Surrogate-model predictions

According to estimated r²SCAN+rVV10, bcc Nb(111) on a cubic MgAg(100) substrate has a work of interfacial separation of 2.92 J/m2. According to estimated r²SCAN+rVV10, Fm-3m Ir2P(111) on R-3c CaCO3(0001) (remark: this method failed a lab check: work of separation) has a work of interfacial separation of 0.58 J/m2. According to estimated r²SCAN+rVV10, orthorhombic W$_2$C(101) on a zircon-type TbVO$_4$(100) substrate (remark: this method failed a lab check: work of separation) has a work of interfacial separation of 2.15 J/m2.